## β-Ga1.5Al0.5O3/β-Al0.25In0.25Ga1.5O3 heterostructure, strained to β-Al0.5In0.5GaO3 (−201)
an ML model of a dielectric-dependent hybrid + SOC results
remark: this method failed a lab check
CBO (second layer relative to the first layer): -0.16 eV

## monoclinic Tm6SiSe3S2 (C2/m, #12)
ML-r2SCAN+rVV10 results
plasma frequency ω_p: 4.29 eV

## triclinic C15H10I2O (P-1, #2)
ML-r2SCAN+rVV10 results
hole mass: 5.5 m_0

## FeTaIr6 (P-6m2)
ML-r2SCAN results
plasma frequency ω_p: 3.88 eV

## Rb2SnGe3O9 (Cc), neutral Rb vacancy, Rb-rich
ML-r2SCAN results
formation energy E_f: 5.47 eV

## monoclinic AcCrOTe2(110) slab (C2/m, #12)
ML-RPBE results
energy of oxygen adsorption with the revised Perdew–Burke–Ernzerhof (RPBE) functional: 0.29 eV

## monoclinic C14H20Br2O2(011) slab (P2_1/c, #14), from the bulk band edges
ML-HSE06 results
ionization potential: 6.11 eV

## rhombohedral TeSe2 (R-3m, #166), As_Se, in the growth that favours it most
ML-r2SCAN+rVV10 with HSE06 band edges results
remark: further charges may be stable
formation energy for E_F in the middle of the band gap: 0.74 eV

## a-GeSbSe (atomic ratio Ge:Sb:Se = 12:31:57)
ML-r2SCAN+D3 results
remark: a learned potential made the glass
E_form: -0.16 eV per atom

## rhombohedral YRh(BS3)2 (R32, #155)
ML-r2SCAN, quasi-harmonic to first order results
average linear CTE at 300 K (r2SCAN): 5.7 ppm/K

## NbZn3 on InP(001)
ML-r2SCAN with HSE06 band edges results
remark: this method failed a lab check
Schottky barrier to the conduction band: 0.34 eV

## C13H10N4 (Cc)
ML-r2SCAN and r2SCAN+rVV10 results
optical dielectric constant: 3.20